These calculated values have been blurred a little, so none is exact

Task: estimate the approximate DFT-HSE06 result for the complex formed by niobium incorporated on the hafnium sublattice and nitrogen in an interstitial position in monoclinic hafnium dioxide (remark: Nb_Hf–N_i can rearrange into a lower defect; N_i(-3) can rearrange into a lower defect; the host may rearrange around N_i(-3); N_i can rearrange into a lower defect).
Answer: E_bind for Fermi level at the conduction band minimum (positive means attraction) -0.33 eV

Task: estimate the approximate DFT-HSE06 result for the complex formed by germanium incorporated on the lanthanum sublattice and an oxygen-site vacancy in hexagonal lanthanum(III) oxide (P3̄m1).
Answer: E_bind for Ge_La⁻¹ + V_O⁰ -> (Ge_La-V_O)⁻¹ (positive means attraction) 1.22 eV

Q: What does approximate DFT-HSE06 give for the complex formed by calcium incorporated on the aluminum sublattice and scandium incorporated on the aluminum sublattice in 2H-aluminum nitride?
A: The E_bind for Ca_Al⁰ + Sc_Al⁰ -> (Ca_Al-Sc_Al)⁰ (positive means attraction) is -0.06 eV.

Q: What does approximate DFT-HSE06 give for the complex formed by niobium incorporated on the titanium sublattice and a titanium-site vacancy in anatase (titania)?
A: The E_bind for Nb_Ti⁺¹ + V_Ti⁻⁴ -> (Nb_Ti-V_Ti)⁻³ (positive means attraction) is 0.83 eV.